Task: estimate the ML-r2SCAN+rVV10 result for BeCd3Te4 in P-43m.
Answer: B/G ratio 2.64

Task: estimate the ML-r²SCAN result for Ru2MoTi3Zr2 in R3m.
Answer: DOS at the Fermi level 0.74 per eV per atom

Q: What does ML-r2SCAN+rVV10 give for PaNaCsCl6 in P-31c?
A: The effective hole mass for density of states calculations is 25.0 m0.

Task: estimate the ML-r²SCAN result for Ge3Te2Se4O18 in C2/m.
Answer: widest phononic band gap 60 cm⁻¹

Q: What does ML-r2SCAN+SOC give for PtHLiO2 in C2/c?
A: The coefficient α of the SOC-induced valence-band spin splitting is 0.0000 eV Å.

Q: What does ML-r²SCAN give for SnMoZr in I4/mmm?
A: The intensity reflection coefficient at 450 nm is 51.5 %.

Q: What does ML-r²SCAN give for V2Mg4Ca in Cmmm?
A: The imaginary relative permittivity (2nk) at 633 nm is 22.5.

Task: estimate the ML-r²SCAN result for Mo2KAg3S8 in P63/mmc.
Answer: r²SCAN energy gap without spin-orbit interaction 1.30 eV

Task: estimate the ML-r2SCAN+rVV10 result for SnHfSe3 in I-43m.
Answer: effective hole mass for density of states calculations 1.36 m0

Task: estimate the ML-r²SCAN result for SnAlAu5 in P4mm.
Answer: Fermi velocity vF (rms) 10.3 ×10⁵ m/s

Task: estimate the ML-r2SCAN+rVV10 result for ThBaK2Se4 in P2/m.
Answer: ΔEf with SOC -1.96 eV per atom

Task: estimate the ML-r²SCAN result for AuCr4Y7 in P63/mmc.
Answer: imaginary part of the interband dielectric function at 1 eV 33.6